Approximate values from a learned model for real and hypothetical materials (not calculations).

With an ML model of a dielectric-dependent hybrid + SOC, we obtain for LaScO$_3$/NaSbO$_3$, (001) orientation, at the in-plane lattice constant of KTa$_{0.5}$Nb$_{0.5}$O$_3$ (remark: this method failed a lab check) a VBO (first layer relative to the second layer) of 0.58 eV.
With an ML model of a dielectric-dependent hybrid + SOC, we obtain for BaHf$_{0.75}$Ti$_{0.25}$O$_3$/Ba$_{0.5}$Pb$_{0.5}$Hf$_{0.25}$Sn$_{0.75}$O$_3$, (001) orientation, at the in-plane lattice constant of La$_{0.5}$Bi$_{0.5}$Al$_{0.25}$In$_{0.75}$O$_3$ (remark: this method failed a lab check) a VBO (first layer relative to the second layer) of -0.30 eV.
With an ML model of a dielectric-dependent hybrid + SOC, we obtain for LaAl$_{0.5}$Y$_{0.5}$O$_3$/La$_{0.5}$Bi$_{0.5}$ScO$_3$, (001) orientation, at the in-plane lattice constant of La$_{0.5}$Y$_{0.5}$ScO$_3$ (remark: this method failed a lab check) a VBO (first layer relative to the second layer) of -0.83 eV.
Calculations on Sr$_{0.5}$Pb$_{0.5}$SnO$_3$/PbGeO$_3$, (001) orientation, at the in-plane lattice constant of SrTiO$_3$ with an ML model of a dielectric-dependent hybrid + SOC (remark: this method failed a lab check) yield a VBO (first layer relative to the second layer) of -0.14 eV.